Q: What does ML-r²SCAN+rVV10 give for monoclinic SrSnBr4 (strontium tin bromide) in C2/m, No. 12?
A: The distance to the next conduction band is 1.0 eV.

Q: What does ML-DFT-r2SCAN give for rhombohedral Sr3YIrO6 (strontium yttrium iridium oxide) in R-3c, No. 167?
A: The distance to the next conduction band is 0.0 eV.

Task: estimate the ML-r²SCAN+rVV10 result for C19H11Cl2NO in P-1.
Answer: distance to the next conduction band 0.1 eV

Task: estimate the ML-r²SCAN+rVV10 result for monoclinic RbKTl2Br4 (rubidium potassium thallium bromide) in P2/m, No. 10.
Answer: distance to the next conduction band 0.7 eV